Estimated by a model fitted to DFT

Crystal; Space group; System; Functional; Remark; Result
diamond cubic Si; Fd-3m; interstitial Na next to interstitial Na; ML-estimated HSE06 hybrid DFT; -; E_bind (energy cost of separating the pair) for neutral pair from neutral constituents -0.03 eV
4H-CSi; -; vacancy-mediated Ni diffusion on the C sublattice, singly positive; ML-predicted r2SCAN meta-GGA; -; migration barrier 3.67 eV
monoclinic HfO2; P21/c; Mn_Hf-H_i complex; surrogate HSE06 hybrid DFT; -; E_bind (energy cost of separating the pair) for E_F at midgap 1.04 eV
tetragonal O2Zr; -; interstitial Mn diffusion, triply positive; ML-predicted r2SCAN meta-GGA; -; migration barrier 1.93 eV
Al2O3; R-3c; Fe migration by the vacancy mechanism, corundum, on Al's site, paired with a vacancy of Al, charge +2; estimated r2SCAN meta-GGA; -; migration barrier 3.03 eV
cubic In2O3; -; Li_In-Se_O complex; ML-estimated HSE06 hybrid DFT; -; E_bind (energy cost of separating the pair) for Li_In^0 + Se_O^4+ ⇌ (Li_In–Se_O)^4+ 5.08 eV
beta-Ga2O3; C2/m; Sn_Ga-N_i complex; estimated HSE06 hybrid DFT; shallow levels aren't counted; transition level ε(2+/+) measured from the VBM 1.91 eV
β-N4Si3; -; interstitial O diffusion, doubly positive; ML-HSE06 hybrid DFT; -; migration barrier 1.53 eV
ZnSe; F-43m; Ti migration by the interstitial mechanism, zinc-blende, charge +1; ML-r2SCAN meta-GGA; -; migration barrier 1.3 eV
rutile O2Sn; -; vacancy-mediated Be diffusion on the Sn sublattice, net charge -6; surrogate r2SCAN meta-GGA; -; migration barrier 1.83 eV
cubic C; Fd-3m; Pd_C-H_i complex; ML-estimated HSE06 hybrid DFT; -; E_bind (energy cost of separating the pair) for E_F at the VBM 0.93 eV
MgO; -; V_Mg-Mn_i complex; surrogate HSE06 hybrid DFT; -; E_bind (energy cost of separating the pair) for V_Mg^- + Mn_i^3+ ⇌ (V_Mg–Mn_i)^2+ 4.3 eV
OZn; -; Be_Zn-Ti_Zn complex; ML-predicted HSE06 hybrid DFT; -; E_bind (energy cost of separating the pair) for Be_Zn^0 + Ti_Zn^+ ⇌ (Be_Zn–Ti_Zn)^+ 0.08 eV
Ge; -; Co_i-Co_i complex; estimated HSE06 hybrid DFT; -; E_bind (energy cost of separating the pair) for Co_i^+ + Co_i^+ ⇌ (Co_i–Co_i)^2+ -0.19 eV
zinc-blende InP; F-43m; Ga on P's site next to Zr on In's site; estimated HSE06 hybrid DFT; -; E_bind (energy cost of separating the pair) for E_F at the VBM -0.22 eV
alpha-quartz O2Si; P3221; P_O-K_i complex; estimated HSE06 hybrid DFT; shallow levels aren't counted; transition level ε(2+/+) measured from the VBM 1.84 eV
bromellite (BeO); -; S_O-F_i complex; ML-estimated HSE06 hybrid DFT; -; E_bind (energy cost of separating the pair) for E_F at the CBM 0.64 eV
bulk 2H-Se2W; -; interstitial As diffusion, singly negative; ML-estimated r2SCAN meta-GGA; -; migration barrier 1.07 eV